These notes report only estimates from a machine-learned model of what the named methods would give, not calculations or measurements. Some random noise has been added.

Using estimated HSE06, we find that the binding energy (positive if they attract) (between neutral defects) for the (B_Ge–Ru_i) defect complex in germanium is 1.11 eV.
At the estimated HSE06 level, the complex binding energy (neutral defects, positive means attraction) for the complex formed by a Mg dopant on a Ge site and a Sb dopant on a Ge site in zinc blende Si0.5Ge0.5 (F-43m, ordered alloy phase) is 1.02 eV.
For a chromium–titanium defect pair (Cr_{Ge}–Ti_{i}) in diamond-cubic germanium (Fd-3m), we find the estimated HSE06 complex binding energy (neutral defects, positive if bound) to be 2.2 eV.
Estimated binding energy for neutral defects (isolated defects minus complex) for interstitial Ag next to interstitial Pd in diamond cubic Si (Fd-3m) (estimated HSE06): 1.0 eV.
According to estimated HSE06, the capture energy (drop in energy on adding one neutral interstitial to the neutral cluster) for a cluster of two C substituted next to a vacancy in α-germanium with the Ni interstitial attached equals 2.5 eV.
Evaluating the neutral-interstitial binding energy for the complex formed when an extra Pd atom between lattice sites joins the vacancy-centred Ga2V cluster in α-germanium with estimated HSE06 gives about 3.2 eV.
The estimated HSE06 number for the capture energy (drop in energy on adding one neutral interstitial to the neutral cluster) of a cluster of one In substituted next to a vacancy in α-germanium after capturing an interstitial H atom is about 1.66 eV.
The predicted binding energy of the complex (neutral pair from neutral constituents, energy released on pairing) for P_Si-Na_Si in zinc-blende Si0.5Ge0.5 (ordered alloy structure), using estimated HSE06, is 1.3 eV.
When the W_{Ge}–Mo_{Ge} center in diamond-cubic germanium (Fd-3m, #227) is treated with estimated HSE06, the binding energy of the complex for neutral pair from neutral constituents (positive if bound) is 1.34 eV.
